These calculated values have been blurred a little, so none is exact.

In approximate r2SCAN+rVV10, the work of separation associated with TaSb$_2$(001) deposited on YbIn(110) is 2.40 J/m².
Entry for GaSe(0001) (P6$_3$/mmc) deposited on AlPO$_4$(0001): approximate r2SCAN+rVV10 work of separation = about 0.1 J/m².
For BaAg$_2$(011) deposited on MoGe$_2$(001), we find the approximate r2SCAN+rVV10 work of separation to be about 1.42 J/m².
With the approximate r2SCAN+rVV10 functional, the work of separation for P-421m AgYTe2(101) on P-3m1 Ge2Sb2Te5(0001) works out to 0.8 J/m².
At the approximate r2SCAN+rVV10 level, the work of separation for IrF$_3$(01$\bar{1}$2) deposited on B$_6$O(01$\bar{1}$2) is about 2.8 J/m².
Within the approximate r2SCAN+rVV10 approximation, the work of separation for W(110) on SrO-ended SrTiO3(001) (cubic perovskite structure) (remark: the interface didn't stay intact; this method failed a lab check: a work of adhesion's change between two substrates) takes the value 0.63 J/m².
Entry for BaSrTi$_2$O$_6$(110) [perovskite (100)] deposited on Ge(100): approximate r2SCAN+rVV10 work of separation = 1.06 J/m².
At the approximate r2SCAN+rVV10 level, the work of separation for TiPtGe(100) deposited on YCuO$_2$(11$\bar{2}$2) is about 2.27 J/m².
The predicted work of separation for Ti$_3$Al(10$\bar{1}$0) deposited on SnTe(100) (remark: this method failed a lab check: work of separation), using approximate r2SCAN+rVV10, is 2.76 J/m².
Note on LaGa$_2$(10$\bar{1}$1) deposited on InP(110) (remark: this method failed a lab check: work of separation): work of separation with approximate r2SCAN+rVV10 is about 1.1 J/m².
Question: For RuAs$_2$(010) deposited on AlInN$_2$(100) [wurtzite (11-20)], what is the work of separation in approximate r2SCAN+rVV10? Answer: 1.20 J/m².
Next is GaAs(110) deposited on ScAlO$_3$(100), where approximate r2SCAN+rVV10 puts the work of separation at 0.24 J/m².
Based on approximate r2SCAN+rVV10, the work of separation for GaSb(111)A deposited on Sb$_2$TeSe$_2$(0001) is estimated at about 0.09 J/m².
When Pd(111) in contact with NaF(001) (remark: this method failed a lab check: a work of adhesion's change between two substrates) is treated with approximate r2SCAN+rVV10, the work of separation is 1.00 J/m².
When Ag$_3$Sn(100) deposited on ScAl$_3$(111) is treated with approximate r2SCAN+rVV10, the work of separation is about 2.38 J/m².
Entry for Li(110) on Ga-ended Ti2GaC(0001) (211 MAX structure): approximate r2SCAN+rVV10 work of separation = about 1.4 J/m².
We consider Co$_2$FeSi(111) deposited on hexagonal BN(0001) (remark: this method failed a lab check: work of separation), for which the approximate r2SCAN+rVV10 work of separation is about 0.1 J/m².
As for CoSn$_2$(101) deposited on BaO$_2$H$_2$(001) (remark: this method failed a lab check: work of separation), the work of separation with approximate r2SCAN+rVV10 comes out at about 0.13 J/m².
